Properties predicted by machine learning for possibly hypothetical materials:

According to ML-DFT-r2SCAN, Ba3Sr3Ag2Zn in Amm2 has a ρ·λ of 35 ×10⁻¹⁶ Ω m².
According to ML-DFT-r2SCAN, PtNiZrNb in #216 has a ρ·λ of 9 ×10⁻¹⁶ Ω m².
At the ML-DFT-r2SCAN level, FIr4Zn8 in #139 shows a ρ·λ of 14 ×10⁻¹⁶ Ω m².
According to ML-DFT-r2SCAN, AlAu6Mg5 in #65 has a ρ·λ of 11 ×10⁻¹⁶ Ω m².
At the ML-DFT-r2SCAN level, SnW3Ba2Si4 in #115 shows a ρ·λ of 25 ×10⁻¹⁶ Ω m².
At the ML-r2SCAN+U level, SrEu2YReO8 in Pmmm shows a ρ·λ of 123 ×10⁻¹⁶ Ω m².
According to ML-DFT-r2SCAN, TaBiSc3O in #11 has a ρ·λ of 33 ×10⁻¹⁶ Ω m².
At the ML-DFT-r2SCAN level, IrZr8CN5 in #99 shows a ρ·λ of 16 ×10⁻¹⁶ Ω m².
At the ML-DFT-r2SCAN level, Sr2Ti4PtRhN3 in P4/nmm shows a ρ·λ of 24 ×10⁻¹⁶ Ω m².
According to ML-DFT-r2SCAN, PdCa2N in #63 has a ρ·λ of 39 ×10⁻¹⁶ Ω m².
According to ML-DFT-r2SCAN, FeBaGe3 in #107 has a ρ·λ of 24 ×10⁻¹⁶ Ω m².
According to ML-DFT-r2SCAN, Ir6Y2N in #225 has a ρ·λ of 12 ×10⁻¹⁶ Ω m².
According to ML-DFT-r2SCAN, Zn10Cu2Ca in #69 has a ρ·λ of 12 ×10⁻¹⁶ Ω m².
According to ML-DFT-r2SCAN, Sn3Au2Sr in #12 has a ρ·λ of 23 ×10⁻¹⁶ Ω m².
At the ML-DFT-r2SCAN level, Ca32GeP7 in P-31m shows a ρ·λ of 69 ×10⁻¹⁶ Ω m².
At the ML-DFT-r2SCAN level, InZn2BaGe in #129 shows a ρ·λ of 21 ×10⁻¹⁶ Ω m².
According to ML-DFT-r2SCAN, Bi2Zr8S in #12 has a ρ·λ of 29 ×10⁻¹⁶ Ω m².
According to ML-DFT-r2SCAN, Pd8MnGe2 in #8 has a ρ·λ of 19 ×10⁻¹⁶ Ω m².
At the ML-DFT-r2SCAN level, Ir3ScAs7 in #167 shows a ρ·λ of 33 ×10⁻¹⁶ Ω m².
At the ML-DFT-r2SCAN level, Bi3In4Ti6La18Sb2 in #99 shows a ρ·λ of 46 ×10⁻¹⁶ Ω m².
According to ML-DFT-r2SCAN, TaTi2Mg6O5N4 in #164 has a ρ·λ of 28 ×10⁻¹⁶ Ω m².
At the ML-DFT-r2SCAN level, Ga3Zn4MgSr2 in #115 shows a ρ·λ of 14 ×10⁻¹⁶ Ω m².
According to ML-DFT-r2SCAN, Y5PtIn4 in P4/mmm has a ρ·λ of 20 ×10⁻¹⁶ Ω m².
At the ML-DFT-r2SCAN level, Hg15Ag12In8La2 in #2 shows a ρ·λ of 20 ×10⁻¹⁶ Ω m².
According to ML-r2SCAN+rVV10, Rh5As2 in #148 has a ρ·λ of 20 ×10⁻¹⁶ Ω m².
According to ML-DFT-r2SCAN, Fe3SrSi2 in #191 has a ρ·λ of 29 ×10⁻¹⁶ Ω m².
According to ML-DFT-r2SCAN, Ga2Au4Mg2Rh3 in #164 has a ρ·λ of 16 ×10⁻¹⁶ Ω m².
At the ML-DFT-r2SCAN level, Ag2SiSe3 in #44 shows a ρ·λ of 473 ×10⁻¹⁶ Ω m².
At the ML-DFT-r2SCAN level, GePd4Ir8 in #139 shows a ρ·λ of 9 ×10⁻¹⁶ Ω m².
According to ML-DFT-r2SCAN, AgNi8La3 in #26 has a ρ·λ of 32 ×10⁻¹⁶ Ω m².
According to ML-DFT-r2SCAN, AlMn3Zn2S8 in #12 has a ρ·λ of 57 ×10⁻¹⁶ Ω m².
According to ML-r2SCAN+rVV10, Au2BaSbSe4 in #23 has a ρ·λ of 61 ×10⁻¹⁶ Ω m².